Values estimated by a neural network (not calculations):

We ran ML-r2SCAN meta-GGA on In7Ga4Sn7Bi4 (C2/m) and found that its estimated band gap is 0.00 eV.
We ran ML-r2SCAN+U on CdMgTiO4 (P212121) and found that its hole mass is 3.9 m_e.
We ran an ML model of a learned potential on amorphous GaSe9 and found that its density is 4.19 g/cm³.
We ran ML-r2SCAN meta-GGA on Cs5CuGe5Pb (I-42m) and found that its hole mass is 1.62 m_e.